Surrogate-model predictions

| compound | theory | remark | interfacial work of separation [J/m2] |
|---|---|---|---|
| ZrPtGe(100) grown on Os(10-10) | estimated r2SCAN+rVV10 | - | 4.76 |
| C2/m Ni3Sn4(100) on Cmcm TaB(010) | estimated r2SCAN+rVV10 | - | 4.55 |
| HfO2(001) (tetragonal zirconia structure)–Ni(001) interface | estimated r2SCAN+rVV10 | this method failed a lab check: a work of adhesion's change between two substrates | 1.63 |
| Rh(100) grown on PdGa(100) | estimated r2SCAN+rVV10 | - | 3.7 |
| Cu(100) grown on RuGa2(111) | estimated r2SCAN+rVV10 | this method failed a lab check: work of separation | 2.86 |
| I41/amd Mo2N(101) on Pnma Sr2Si(100) | estimated r2SCAN+rVV10 | this method failed a lab check: work of separation | 2.1 |
| TaGe2(10-10) grown on ZrTe5(010) | estimated r2SCAN+rVV10 | - | 1.13 |
| La(111) on C(110) (diamond structure) | estimated r2SCAN+rVV10 | this method failed its lab check | 3.91 |
| Fm-3m VH2(110) on I4/mmm NbGa3(101) | estimated r2SCAN+rVV10 | - | 2.5 |
| Ni3P(110) grown on KHoS2(10-14) | estimated r2SCAN+rVV10 | this method failed a lab check: work of separation | 1.08 |
| Sn-terminated Ti2SnC(0001) (211 MAX structure)–Os(0001) interface | estimated r2SCAN+rVV10 | this method has passed no lab check, and failed one on pairs that react | 3.67 |
| Ta-terminated TaB2(0001) (aluminium diboride structure)–Pt(001) interface | estimated r2SCAN+rVV10 | this method has passed no lab check, and failed one on pairs that react | 6.79 |
| Ta2N(11-2-1) grown on Sn(100) | estimated r2SCAN+rVV10 | - | 2.41 |
| PbBrF(001) grown on Ag2SO4(001) | estimated r2SCAN+rVV10 | - | 0.42 |
| NbGe2(10-10) grown on Si2CN4(100) | estimated r2SCAN+rVV10 | this method failed a lab check: work of separation | 1.75 |
| I-42d SiO2(101) on Cmcm Ca3VN3(010) | estimated r2SCAN+rVV10 | - | 2.16 |
| MgAl2O4(100) grown on ThOSe(001) | estimated r2SCAN+rVV10 | - | 1.79 |
| Hf5Ge3(10-10) grown on Ga2Se3(010) | estimated r2SCAN+rVV10 | this method failed a lab check: work of separation | 2.44 |
| LiPb(10-11) grown on RbErO2(0001) | estimated r2SCAN+rVV10 | this method failed a lab check: work of separation | 0.35 |
| Au(100) grown on YGe3(001) | estimated r2SCAN+rVV10 | - | 2.21 |
| Cs2ZrCl6(111) grown on ZnAl2S4(111) | estimated r2SCAN+rVV10 | - | 0.6 |
| CuGaO2(01-12) grown on Rb2PtS2(011) | estimated r2SCAN+rVV10 | - | 0.67 |
| Mo2C(111) (ζ-Fe2N structure)–Ir(111) interface | estimated r2SCAN+rVV10 | this method has passed no lab check, and failed one on pairs that react | 4.17 |
| Nb3Au(100) grown on Mo2N(001) | estimated r2SCAN+rVV10 | - | 3.87 |